Values estimated by a neural network for real and hypothetical materials.

compound  space group  functional  imaginary part of the dielectric function at 633 nm
Ba3Pd8Ag  R3m  ML-DFT (r2SCAN)  18
Gd2V2Cr2Ni3B10  Cmmm  ML-DFT (r2SCAN)  22
Ce2Ca7Rh3  Cm  ML-DFT (r2SCAN)  12
ScCrFe4  F-43m  ML-DFT (r2SCAN)  26
Mn3Fe9Co  P1  ML-DFT (r2SCAN)  20
Th4Mn3Au  P21/m  ML-DFT (r2SCAN)  25
MgCo2Re3  Im-3m  ML-DFT (r2SCAN)  32
Sr4Dy3Y4AgAu  P4mm  ML-DFT (r2SCAN)  14
Sc2Ag6Al  P-3m1  ML-DFT (r2SCAN)  12
Ti4VGa3  I4/mmm  ML-DFT (r2SCAN)  28
TiNiAuAl  F-43m  ML-DFT (r2SCAN)  14
ordered EuGa1.5In0.5  Fmmm  ML-DFT (r2SCAN)  15